Approximate values: calculated results with some random noise added.

The approximate HSE06 functional places the energy of segregation from the silicon interior to the interface for Zn substituting for Ge or Si at the Ge/Si(001) heterointerface (2D concentration of 1.69×10¹⁴ atoms per cm²) at about -0.95 eV.
The table lists the approximate r²SCAN segregation energy from bulk Si0.75Ge0.25 for Sb in place of Ge or Si at the interface of Si0.75Ge0.25 on Si(110) (1.19×10¹⁴ per cm²) (remark: the alloy is an ordered stand-in) as about 0.1 eV.
As for substitutional Bi on Ge or Si sites at the Si0.75Ge0.25/Si(110) interface (2D concentration of 1.19×10¹⁴ atoms per cm²) (remark: the alloy is an ordered stand-in), the energy of segregation from the silicon interior to the interface with approximate r²SCAN comes out at about -0.03 eV.
For a system consisting of B in place of Ge or Si at the interface of Si0.5Ge0.5 on Si(110) (0.6×10¹⁴ per cm²) (remark: the alloy is an ordered stand-in), the approximate r²SCAN segregation energy from bulk Si0.5Ge0.5 is about 0.01 eV.
If approximate HSE06 is used for substitutional Zn on Ge or Si sites at the Si0.75Ge0.25/Si(110) interface (2D concentration of 1.19×10¹⁴ atoms per cm²) (remark: the alloy is an ordered stand-in), the resulting energy of segregation from the silicon interior to the interface is -0.30 eV.
At the approximate r²SCAN level, the segregation energy from bulk AlN for Sn in place of Al or Ga at the interface of AlN on GaN(0001) (0.71×10¹⁴ per cm²) is -0.09 eV.
The approximate r²SCAN prediction for the energy of segregation from the silicon interior to the interface of Ga in place of Ge or Si at the interface of Ge on Si(001) (1.69×10¹⁴ per cm²) is -0.57 eV.
The entry for substitutional Mg on Ge or Si sites at the Ge/Si0.25Ge0.75(001) interface (2D concentration of 1.59×10¹⁴ atoms per cm²) (remark: the alloy is an ordered stand-in) records the approximate HSE06 segregation energy from bulk Si0.25Ge0.75 as -0.13 eV.
Approximate r²SCAN segregation energy from bulk In0.5Al0.5As for Ge incorporated on Al or In sites at the In0.5Al0.5As/InP(001) heterojunction interface (2D concentration of 1.43×10¹⁴ atoms per cm²): about -0.01 eV.
System: the O interstitial at the interface between GaAs and the Ge(110) substrate (2D concentration of 1.46×10¹⁴ atoms per cm²); functional: approximate HSE06; segregation energy from bulk GaAs: about -0.7 eV.
